# Predictions of a model fitted to DFT for materials that may not exist

At the ML-r²SCAN+D3 level, amorphous Ge–Sb–Te–Se (29 at.% Ge, 11 at.% Sb, 18 at.% Te and 42 at.% Se) (remark: a learned potential made the glass) shows a predicted gap without tail states of 1.33 eV. According to ML-HSE06, amorphous As–Sb–Te (54 at.% As, 32 at.% Sb and 14 at.% Te) (remark: a learned potential made the glass) has a predicted gap without tail states of 1.30 eV. At the ML-HSE06 level, amorphous AlSiTaOx (Al:Si:Ta = 63:31:6) (remark: a learned potential made the glass) shows a predicted bandgap energy with band tails included of 5.40 eV. At the ML-HSE06 level, amorphous Sb91Ti9 oxide (remark: a learned potential made the glass) shows a predicted bandgap energy with band tails included of 3.48 eV. According to ML-HSE06, amorphous Si66La19Al15 oxide (remark: a learned potential made the glass) has a predicted bandgap energy with band tails included of 5.75 eV. At the ML-HSE06 level, amorphous As75La25 oxynitride with 16% N (remark: a learned potential made the glass) shows a predicted bandgap energy with band tails included of 3.87 eV. At the ML-r²SCAN+D3 level, amorphous Ga36Sb11Se49Si4 (remark: a learned potential made the glass) shows a predicted gap without tail states of 1.81 eV. At the ML-r²SCAN+D3 level, amorphous Sb–Se (65 at.% Sb and 35 at.% Se) (remark: a learned potential made the glass) shows a predicted gap without tail states of 1.04 eV. According to ML-r²SCAN+D3, amorphous As23Ga77 (remark: a learned potential made the glass) has a predicted gap without tail states of 1.66 eV. According to ML-HSE06, amorphous Sc–As–Te–Se (10 at.% Sc, 33 at.% As, 20 at.% Te and 37 at.% Se) (remark: a learned potential made the glass) has a predicted gap without tail states of 1.86 eV. At the ML-r2SCAN level, amorphous Si55Sc26Ti19 oxide (remark: a learned potential made the glass) shows a predicted bandgap energy with band tails included of 3.32 eV. At the ML-r2SCAN level, amorphous TiSiScOx (Ti:Si:Sc = 47:28:25) (remark: a learned potential made the glass) shows a predicted bandgap energy with band tails included of 3.10 eV.